These notes report only estimates from a machine-learned model of what the named methods would give, not calculations or measurements. Some random noise has been added.

The surrogate r2SCAN result for the interface segregation energy of an interstitial fluorine atom at the buried interface of Pd3P-covered SiGe(100) (remark: an idealized interface) is -1.3 eV.
Surrogate r2SCAN best-site segregation energy (interface minus semiconductor interior) for one magnesium atom in place of a host Ge atom at the interface of Ge(100) with an overlayer of Hf2Si (CuAl2 type) (remark: an idealized interface): -1.6 eV.
Within surrogate r2SCAN, the segregation energy (energy change on moving the dopant from inside the semiconductor to its most stable interface site) for a single indium atom replacing Si at the boundary between Si(111) and a film of YB2 (remark: an idealized interface) comes to about -0.7 eV.
The surrogate r2SCAN number for the segregation energy (final minus initial energy as the dopant leaves the semiconductor interior for the best interface site) of the Ga_Si substitutional defect at the interface of Si(100) with an overlayer of TaGe2 (remark: an idealized interface) is -1.0 eV.
Using surrogate r2SCAN, we find that the interfacial segregation energy (energy at the preferred interface site, taking the semiconductor interior as zero) for an interface between NiGa and Ge(100) containing the Pd_i defect (remark: an idealized interface) is about -1.5 eV.
Surrogate r2SCAN predicts the segregation energy (final minus initial energy as the dopant leaves the semiconductor interior for the best interface site) for one manganese atom in an interstitial position at the Si(110) face beneath a layer of NiGe (MnP type) (remark: an idealized interface) to be -2.18 eV.
For the boron-on-Si substitution at the interface of Si(111) with an overlayer of Bi (remark: an idealized interface), the solute segregation energy (energy with the dopant at its preferred interface site less that with it in the semiconductor) at the surrogate r2SCAN level of theory is -0.23 eV.
Note that the surrogate r2SCAN segregation energy per atom (most stable interface position minus a position inside the semiconductor) for the aluminum interstitial at the La2Ni3/Ge(110) interface (remark: an idealized interface) is -2.9 eV.
The surrogate r2SCAN number for the bulk-to-interface segregation energy of the beryllium-on-Si substitution placed at the Dy0.9Si0.1O1.55-on-SiGe(100) interface (remark: an idealized interface; a learned potential made the glass) is -0.5 eV.
Evaluating the dopant segregation energy for one antimony atom in place of a host Si atom at the junction of LaGe (relaxed from COD 7222537) and Si(110) (remark: an idealized interface) with surrogate r2SCAN gives -1.8 eV.
Surrogate r2SCAN interface segregation energy (referenced to the dopant inside the semiconductor, negative if the best interface site attracts it) for a single arsenic atom replacing Ge at the junction of ScSi and Ge(110) (remark: an idealized interface): about -1.6 eV.
If you need the dopant segregation energy for a single aluminum atom replacing Si at the buried interface of V3Si-covered SiGe(110) (remark: an idealized interface), surrogate r2SCAN gives -0.71 eV.
